Estimated by a model fitted to DFT

Within estimated r2SCAN+rVV10, PtGe(001) on InSbS3(001) (remark: this method failed a lab check: work of separation) is found to have a work of separation of 0.62 J/m².
CrB4(100) on Cu(100) was studied in estimated r2SCAN+rVV10, where its work of separation equals 3.62 J/m².
Within estimated r2SCAN+rVV10, Pt3Sn(111) on NaTaO3(001) (orthorhombic perovskite structure) (remark: this method failed a lab check: a work of adhesion's change between two substrates) is found to have a work of separation of 0.84 J/m².
TaMoN(001) on CrSb(10-10) was studied in estimated r2SCAN+rVV10, where its work of separation equals 0.85 J/m².
Within estimated r2SCAN+rVV10, Au(110) on Pd3Te2(010) is found to have a work of separation of 2.04 J/m².
TiSi2(111) (Fddd) on YPtSb(110) was studied in estimated r2SCAN+rVV10 (remark: this method failed a lab check: work of separation), where its work of separation equals 1.9 J/m².
SrAg5(11-21) on Pd4S(100) was studied in estimated r2SCAN+rVV10, where its work of separation equals 2.81 J/m².
ZrTe5(010) on PtSn(10-11) was studied in estimated r2SCAN+rVV10, where its work of separation equals 1.02 J/m².
ThN(100) on LaTaO4(001) was studied in estimated r2SCAN+rVV10 (remark: this method failed a lab check: work of separation), where its work of separation equals 1.59 J/m².
monoclinic Ga2O3(100) on OsP2(101) was studied in estimated r2SCAN+rVV10, where its work of separation equals 0.7 J/m².
Within estimated r2SCAN+rVV10, Pnma TiB(101) on Pnma GeSe(100) (remark: this method failed a lab check: work of separation) is found to have a work of separation of 3.09 J/m².
Al(100) on Pt3Si(11-1) was studied in estimated r2SCAN+rVV10, where its work of separation equals 3.76 J/m².
Mn5Ge3(10-10) on InTe(110) was studied in estimated r2SCAN+rVV10, where its work of separation equals 1.32 J/m².
Within estimated r2SCAN+rVV10, Ag(111) on Ca2Sn(001) (remark: this method failed a lab check: work of separation) is found to have a work of separation of 1.42 J/m².
Within estimated r2SCAN+rVV10, PdSb2(110) on ScTaO4(110) (remark: this method failed a lab check: work of separation) is found to have a work of separation of 0.57 J/m².
CoGe2(201) on CoGa(110) was studied in estimated r2SCAN+rVV10, where its work of separation equals 3.1 J/m².